Machine-learning estimates, not calculations

Crystal, Method, Remark, Work of separation W_sep [J/m2]
cubic Nb (110)/monoclinic CoGe (110), ML-estimated r2SCAN+rVV10, -, 4.2
Fm-3m HfN(100) on R-3 YI3(0001), ML-estimated r2SCAN+rVV10, this method failed a lab check: work of separation, 0.5
cubic VH₂ (111)/cubic CoSi (111), ML-estimated r2SCAN+rVV10, -, 3.4
Pnma CaSnO3(100) on F-43m AlAs(110), ML-estimated r2SCAN+rVV10, -, 2
tetragonal TaO₂ (110)/cubic YPo (100), ML-estimated r2SCAN+rVV10, -, 1.1
rhombohedral Al₄C₃ (0001)/orthorhombic ZnCl₂ (110), ML-estimated r2SCAN+rVV10, -, 0.5
CuZn (110) in contact with BiOCl (001), ML-estimated r2SCAN+rVV10, this method failed a lab check: a work of adhesion's change between two substrates, 0.3
hexagonal ZnO (112̄0)/orthorhombic Sr₂Sn (100), ML-estimated r2SCAN+rVV10, -, 1.6